Estimated by a model fitted to DFT

{"formula": "fcc Rh(110) on top of hexagonal La(0001)", "xc": "estimated r²SCAN+rVV10", "work of separation [J/m²]": 4.56}
{"formula": "cubic V3Ge(100) on top of rhombohedral Bi(01-12)", "xc": "estimated r²SCAN+rVV10", "work of separation [J/m²]": 2.13}
{"formula": "Ce(001)–thortveitite-structured Y2Si2O7(110) interface", "xc": "estimated r²SCAN+rVV10", "remark": "this method failed a lab check: a work of adhesion's change between two substrates", "work of separation [J/m²]": 1.28}
{"formula": "orthorhombic Mo2C(101) on top of L10 MnPt(110)", "xc": "estimated r²SCAN+rVV10", "work of separation [J/m²]": 3.65}
{"formula": "Fm-3m Fe3Al(100) on P42/mnm GeO2(100)", "xc": "estimated r²SCAN+rVV10", "remark": "this method failed a lab check: work of separation", "work of separation [J/m²]": 3.11}
{"formula": "orthorhombic RuB2(110) on top of cubic GaN(110)", "xc": "estimated r²SCAN+rVV10", "remark": "this method failed a lab check: work of separation", "work of separation [J/m²]": 2.76}
{"formula": "Fm-3m Al(100) on Cmcm YGe(010)", "xc": "estimated r²SCAN+rVV10", "work of separation [J/m²]": 1.88}
{"formula": "NaTl-type LiGa(100) on top of P-AuBr(001)", "xc": "estimated r²SCAN+rVV10", "remark": "this method failed a lab check: work of separation", "work of separation [J/m²]": 0.41}
{"formula": "hexagonal AlB2(10-12) on top of cubic CdS(100)", "xc": "estimated r²SCAN+rVV10", "remark": "this method failed a lab check: work of separation", "work of separation [J/m²]": 1.73}
{"formula": "rhombohedral Bi(0001) on top of tetragonal TaAs(103)", "xc": "estimated r²SCAN+rVV10", "work of separation [J/m²]": 0.67}
{"formula": "B2 YAg(110) on top of tetragonal Nb5Si3(110)", "xc": "estimated r²SCAN+rVV10", "work of separation [J/m²]": 2.92}
{"formula": "cubic ScSe(100) on top of cubic Rb3AuO(100)", "xc": "estimated r²SCAN+rVV10", "remark": "this method failed a lab check: work of separation", "work of separation [J/m²]": 0.52}
{"formula": "delafossite PtCoO2(01-12) on top of monoclinic MoO2(010)", "xc": "estimated r²SCAN+rVV10", "work of separation [J/m²]": 0.99}
{"formula": "fcc Cu(100) on top of tetragonal Pt3Ge(211)", "xc": "estimated r²SCAN+rVV10", "work of separation [J/m²]": 3.36}
{"formula": "cubic Nb3Ge(110) on top of cubic VH2(111)", "xc": "estimated r²SCAN+rVV10", "work of separation [J/m²]": 3.28}
{"formula": "hcp Tl(10-11) on top of cubic Rb2Te(111)", "xc": "estimated r²SCAN+rVV10", "remark": "this method failed a lab check: work of separation", "work of separation [J/m²]": 0.35}